ML-r²SCAN predicts that amorphous Sr73Sb27 oxynitride with 5% N (remark: a learned potential made the glass) has an energy of formation per atom of -2.57 eV/atom. ML-r2SCAN+rVV10 with HSE06 band edges gives TbNiSb (110) (F-43m)/Ba2TiO4 (10-1) (P21/c) (remark: 4f levels left out) a valence band step from the substrate to the film of 4.01 eV. an ML model of a dielectric-dependent hybrid + spin-orbit coupling gives Sr0.5Pb0.5Ti0.25Ge0.75O3/SrHf0.25Ti0.75O3 on K0.5Na0.5TaO3(001) (remark: this method failed a lab check) a valence band step from the second layer to the first layer of 0.78 eV. ML-r2SCAN with HSE06 band edges gives the AuSn/Si (111) metal-semiconductor junction, with Te segregated at the interface (remark: this method failed a lab check) an electron barrier height of 0.49 eV. ML-r²SCAN predicts that amorphous La78As22 oxide (remark: a learned potential made the glass) has an estimated band gap including tail states of 3.77 eV. ML-PBEsol predicts that Gd2Co2Al in Immm, orthorhombic has a resistivity ρ at 300 K of 61 uOhm cm. ML-r2SCAN+U gives Li5Fe3O8 (010) in C222, orthorhombic an ionisation energy of 5.11 eV. ML-r²SCAN predicts that Er2AlTe in Cmcm, orthorhombic has a resistivity ρ at 300 K of 48 uOhm cm. ML-r2SCAN+U gives Sr2GaMoO6 in I4/mmm an electron effective mass of 1.88 m0. ML-HSE06 + spin-orbit coupling gives the AlAs0.0625P0.375Sb0.5625/Zn0.125Mg0.875S0.125Se0.875 interface, strained to AlAs (001) (remark: this method failed a lab check) a conduction band step from the first layer to the second layer of 0.14 eV. ML-r2SCAN+rVV10 with HSE06 band edges predicts that Fm-3m Au(110) on P-1 In4Sn3O12(001) (remark: this method failed a lab check) has an electron barrier height of 0.08 eV. ML-r2SCAN+rVV10 predicts that Gd2GeI2 in Cm, monoclinic has an estimated band-gap energy of 0.24 eV.